compound; space group; theory; conduction-electron spin splitting [meV]
triclinic CaPuO3 (calcium plutonium oxide); P-1, #2; ML-r2SCAN+SOC; 0.0
monoclinic Ca6PN2Cl3; C2/m, #12; ML-r2SCAN+SOC; 0.0
C16H13GeF2O3; P-1; ML-r2SCAN+SOC; 0.0
MgCd2ZnTe4; I-4; ML-r2SCAN+SOC; 0.0
orthorhombic K9BiAs4S16; P21212, #18; ML-r2SCAN+SOC; 5.9
SrScO2Cl; C2/m; ML-r2SCAN+SOC; 0.0
triclinic B7H9NO6S; P-1, #2; ML-r2SCAN+SOC; 0.0
C18H10Cl2N2; P21/c; ML-r2SCAN+SOC; 0.0
tetragonal Li2SrSnSe4 (lithium strontium tin selenide); I-42m, #121; ML-r2SCAN+SOC; 0.0
cubic V3InTeP3IrS15; Fd-3, #203; ML-r2SCAN+SOC; 0.0
orthorhombic BaGaF5 (barium gallium fluoride); P212121, #19; ML-r2SCAN+SOC; 0.0
monoclinic C12H18O5; Pc, #7; ML-r2SCAN+SOC; 0.0
Mg6PN2Br3; C2/m; ML-r2SCAN+SOC; 0.0
S2La2O7; Cmmm; ML-r2SCAN+SOC; 0.0
Li2ScTaBiSe3O3; P-1; ML-r2SCAN+SOC; 0.0
CaLuSiGe3N7; P21/c; ML-r2SCAN+SOC; 0.0
Rb2U3O8(IO3)4; P1; ML-r2SCAN+SOC; 18.4
monoclinic Ca4TeS3; P21/m, #11; ML-r2SCAN+SOC; 0.0
triclinic Ca2FeTiSi2O9F; P1, #1; ML-r2SCAN+SOC; 0.0
rhombohedral NdScAg2H2N2; R-3, #148; ML-r2SCAN+SOC; 0.0
monoclinic Y2CuGe2O8; Cm, #8; ML-r2SCAN+SOC; 1.2
cubic CsRhP (cesium rhodium phosphide); F-43m, #216; ML-r2SCAN+SOC; 0.1
CsNa3Y2S5; Cmcm; ML-r2SCAN+SOC; 0.0
rhombohedral H6MoO6; R-3, #148; ML-r2SCAN+SOC; 0.0
monoclinic K3ScIn2O6 (potassium scandium indium oxide); C2/m, #12; ML-r2SCAN+SOC; 0.0
hexagonal Fr4RbLiSb2 (francium rubidium lithium antimonide); P-6m2, #187; ML-r2SCAN+SOC; 0.0
triclinic C24H31KNd4O16; P-1, #2; ML-r2SCAN+SOC; 0.0
tetragonal Fr5Er2Sc3Zn5F30; I-4, #82; ML-r2SCAN+SOC; 0.0
O14I14N4Al2; P21/c; ML-r2SCAN+SOC; 0.0
triclinic ZnGa2Se2S2; P1, #1; ML-r2SCAN+SOC; 0.0
triclinic CsPbS3 (cesium lead sulfide); P-1, #2; ML-r2SCAN+SOC; 0.0
CaNdAl3O7; Cmm2; ML-r2SCAN+SOC; 0.0